ML estimates for known or invented materials (not simulated directly)

amorphous Si$_{0.81}$Ta$_{0.16}$La$_{0.03}$O$_{1.054}$N$_{0.674}$ / ML-r2SCAN (remark: a learned potential made the glass) / ΔE$_f$ -2.1 eV per atom
amorphous Ga34Sb15Ge13Se25Si13 / ML-r2SCAN+D3 (remark: a learned potential made the glass) / ΔE$_f$ -0.2 eV per atom
amorphous Te$_{14}$In$_{34}$Se$_{37}$S$_{15}$ / ML-r2SCAN+D3 (remark: a learned potential made the glass) / ΔE$_f$ -0.5 eV per atom
amorphous S$_{11}$Ge$_5$Sb$_4$Te$_{80}$ / ML-r2SCAN+D3 (remark: a learned potential made the glass) / ΔE$_f$ 0.1 eV per atom
amorphous S$_{32}$Sb$_{11}$Ge$_9$Te$_{38}$Se$_{10}$ / ML-r2SCAN+D3 (remark: a learned potential made the glass) / ΔE$_f$ -0.1 eV per atom
amorphous 31.3Al$_2$O$_3$-47.3SiO$_2$-21.4Y$_2$O$_3$ (mol%) / ML-r2SCAN (remark: a learned potential made the glass) / ΔE$_f$ -3.3 eV per atom
amorphous As$_{34}$S$_{62}$Se$_4$ / ML-r2SCAN+D3 (remark: a learned potential made the glass) / ΔE$_f$ 0.0 eV per atom
amorphous Sb82Sr18 oxide / ML-r2SCAN (remark: a learned potential made the glass) / ΔE$_f$ -2.0 eV per atom
amorphous Sb$_{36}$As$_8$Te$_{32}$S$_{24}$ / ML-r2SCAN+D3 (remark: a learned potential made the glass) / ΔE$_f$ -0.1 eV per atom
amorphous As94Sr6 oxide / ML-r2SCAN (remark: a learned potential made the glass) / ΔE$_f$ -1.8 eV per atom
amorphous La$_{0.42}$Si$_{0.32}$Y$_{0.26}$O$_{0.883}$N$_{0.518}$ / ML-r2SCAN (remark: a learned potential made the glass) / ΔE$_f$ -2.7 eV per atom
amorphous 89.5SiO$_2$-8.3Al$_2$O$_3$-2.2La$_2$O$_3$ (mol%) / ML-r2SCAN (remark: a learned potential made the glass) / ΔE$_f$ -3.0 eV per atom
amorphous Y50Sr29Si21 oxide / ML-r2SCAN (remark: a learned potential made the glass) / ΔE$_f$ -3.4 eV per atom
amorphous Ge$_{15}$Se$_{64}$S$_{21}$ / ML-r2SCAN+D3 (remark: a learned potential made the glass) / ΔE$_f$ 0.0 eV per atom
amorphous Ge$_{17}$Sb$_8$S$_{75}$ / ML-r2SCAN+D3 (remark: a learned potential made the glass) / ΔE$_f$ -0.1 eV per atom
amorphous Si49Mg46Sr5 oxynitride with 23% N / ML-r2SCAN (remark: a learned potential made the glass) / ΔE$_f$ -2.5 eV per atom
amorphous 55SrO-40SiO$_2$-5HfO$_2$ (mol%) / ML-r2SCAN (remark: a learned potential made the glass) / ΔE$_f$ -3.2 eV per atom
amorphous Ga$_{0.81}$Al$_{0.19}$O$_{0.782}$N$_{0.479}$ / ML-r2SCAN (remark: a learned potential made the glass) / ΔE$_f$ -1.8 eV per atom
amorphous 78TeO$_2$-22Sc$_2$O$_3$ (mol%) / ML-r2SCAN (remark: a learned potential made the glass) / ΔE$_f$ -2.1 eV per atom
amorphous Si39Y37Al24 oxide / ML-r2SCAN (remark: a learned potential made the glass) / ΔE$_f$ -3.3 eV per atom
amorphous As$_{15}$Sb$_{11}$Ge$_8$S$_{52}$Se$_{14}$ / ML-r2SCAN+D3 (remark: a learned potential made the glass) / ΔE$_f$ -0.1 eV per atom
amorphous Mg$_{0.63}$Si$_{0.37}$O$_{0.699}$N$_{0.447}$ / ML-r2SCAN (remark: a learned potential made the glass) / ΔE$_f$ -2.2 eV per atom
amorphous Al75La25 oxide / ML-r2SCAN (remark: a learned potential made the glass) / ΔE$_f$ -3.3 eV per atom
amorphous Ge$_{27}$As$_{37}$Te$_{21}$Se$_{15}$ / ML-r2SCAN+D3 (remark: a learned potential made the glass) / ΔE$_f$ 0.0 eV per atom
amorphous 47.4Sc$_2$O$_3$-25Ta$_2$O$_5$-27.6SiO$_2$ (mol%) / ML-r2SCAN (remark: a learned potential made the glass) / ΔE$_f$ -3.3 eV per atom
amorphous Ge$_{38}$S$_{43}$Se$_{19}$ / ML-r2SCAN+D3 (remark: a learned potential made the glass) / ΔE$_f$ -0.2 eV per atom
amorphous Te$_{17}$Se$_{83}$ / ML-r2SCAN+D3 (remark: a learned potential made the glass) / ΔE$_f$ 0.1 eV per atom
amorphous 96.4SiO$_2$-3.6Y$_2$O$_3$ (mol%) / ML-r2SCAN (remark: a learned potential made the glass) / ΔE$_f$ -3.0 eV per atom
amorphous Ge$_{26}$Si$_{11}$Te$_{63}$ / ML-r2SCAN+D3 (remark: a learned potential made the glass) / ΔE$_f$ 0.0 eV per atom
amorphous As$_{21}$Sb$_{18}$Ge$_{10}$S$_{51}$ / ML-r2SCAN+D3 (remark: a learned potential made the glass) / ΔE$_f$ -0.1 eV per atom
amorphous Si73La21Ti6 oxide / ML-r2SCAN (remark: a learned potential made the glass) / ΔE$_f$ -3.1 eV per atom
amorphous Ge32As19Se49 / ML-r2SCAN+D3 (remark: a learned potential made the glass) / ΔE$_f$ -0.1 eV per atom